## Sr2CaFe2O6 (I4/mmm)
ML-r2SCAN+U results
me*: 2.14 m0

## Zn2SiO4(11-20) [R-3]/MoTe2(0001) [P63/mmc] interface
ML-r2SCAN+rVV10 results
remark: this method failed a lab check
work of separation (WoS): 0.32 J/m^2

## amorphous 83SiO2·17SrO
an ML model of a learned potential results
density: 2.61 g/cm^3

## Bi2TiO5 (P21/c)
ML-r2SCAN+U results
estimated bandgap energy: 3.23 eV

## amorphous Al0.47Sr0.22Si0.22Ta0.09O0.968N0.415
ML-r2SCAN+rVV10 results
remark: a learned potential made the glass
energy of formation: -2.60 eV/atom

## amorphous Hf33La29Ti26Sc12 oxide
ML-r²SCAN results
remark: a learned potential made the glass
static dielectric constant: 22.6

## lithium orthoborate (Li3BO3) (P21/c), Y replacing Li (YLi)
ML-HSE results
remark: further charges may be stable
donor level (+/0) above Ev: 5.41 eV

## monolayer BiOBr supported on PtTe2
ML-r2SCAN+rVV10 with HSE06 band edges results
remark: this method failed a lab check
Schottky barrier height for electrons: -0.28 eV

## amorphous Ti50Si50 oxynitride with 27% N
ML-r²SCAN results
remark: a learned potential made the glass
estimated bandgap energy with band tails included: 1.99 eV

## Sc8Co2Ag (R3m)
ML-r²SCAN results
bulk resistivity at room temperature: 203 uOhm cm

## Ti2Co3Sn2 (R3m), (11-20)-oriented surface
ML-RPBE results
O adsorption energy (RPBE): -1.70 eV

## Nd2MgRuO6 (P21/c), vacancy on the Ru sublattice (VRu)
an ML model of the study of a defect (r2SCAN, against HSE06's band edges) results
remark: further charges may be stable
defect formation energy at mid-gap under the most favorable growth conditions: 1.70 eV